Estimates for ideal, clean interfaces

Formula	Method	Remark	Ideal work of separation [J/m2]
orthorhombic calcium bromide (110) with a fcc palladium (110) overlayer	ML-estimated r²SCAN+rVV10	this method failed a lab check: work of separation	0.75
orthorhombic CaTi₂O₄ (001) with a tetragonal TiGa₃ (112) overlayer	ML-estimated r²SCAN+rVV10	-	1.84
cubic barium stannate (110) with an α-BiTaO₄ (010) overlayer	ML-estimated r²SCAN+rVV10	-	0.88
rhombohedral thallium antimony telluride (10-14) with a CrB-type nickel monoboride (010) overlayer	ML-estimated r²SCAN+rVV10	this method failed a lab check: work of separation	1.11
R-3m RbLuO2(10-14) on P-3m1 CaI2(0001)	ML-estimated r²SCAN+rVV10	-	0.25
P212121 BeO2H2(011) on I4/mcm SrS2(001)	ML-estimated r²SCAN+rVV10	-	0.56
Cmcm YGe(010) on P63/mmc V2AlC(0001)	ML-estimated r²SCAN+rVV10	-	3.65
tetragonal Nb₅Se₄ (100) with a cubic zirconium nitride (100) overlayer	ML-estimated r²SCAN+rVV10	-	0.8
P4/mmm MnIr(110) on Immm Ti3B4(001)	ML-estimated r²SCAN+rVV10	-	4.02
Al₃Sc (111)/pentamolybdenum trisilicide (101) stack	ML-estimated r²SCAN+rVV10	this method has passed no lab check, and failed one on pairs that react	3.36
trigonal germanium dioxide (10-10) with a rhombohedral zinc hexafluorostannate (01-12) overlayer	ML-estimated r²SCAN+rVV10	-	1.91
Im-3m Nb(110) on P-31m Ta2N(10-10)	ML-estimated r²SCAN+rVV10	-	4.3
α-Ti₃SiC₂ (0001) with a D03 LaMg₃ (111) overlayer	ML-estimated r²SCAN+rVV10	-	3.18
orthorhombic dicalcium silicide (100) with a cubic potassium bromide (100) overlayer	ML-estimated r²SCAN+rVV10	-	0.57
I41/amd Sn(101) on I41/amd TbPO4(110)	ML-estimated r²SCAN+rVV10	this method failed a lab check: work of separation	0.39
bcc tungsten (110) with a hexagonal neodymium (0001) overlayer	ML-estimated r²SCAN+rVV10	-	3.26
fcc cobalt (100) with a cubic niobium-tin (100) overlayer	ML-estimated r²SCAN+rVV10	-	3.55
fcc gold (100) with a tetragonal Zr₃Te (100) overlayer	ML-estimated r²SCAN+rVV10	-	3.17
Fm-3m CaO(100) on I-42d CaGeN2(001)	ML-estimated r²SCAN+rVV10	-	0.97
zirconium (0001)/tantalum hemicarbide (0001) stack	ML-estimated r²SCAN+rVV10	this method has passed no lab check, and failed one on pairs that react	4.59
I4/mmm Rb2CaH4(001) on F-43m AlSb(100)	ML-estimated r²SCAN+rVV10	-	0.62
B2 TiRe (111) with a CsCl-type NdCd (100) overlayer	ML-estimated r²SCAN+rVV10	-	3.71
cubic Cu₃Au (100) with an A15 Nb₃Au (100) overlayer	ML-estimated r²SCAN+rVV10	-	4
Pm-3m TiIr3(100) on Im-3 IrP3(110)	ML-estimated r²SCAN+rVV10	this method failed a lab check: work of separation	4.35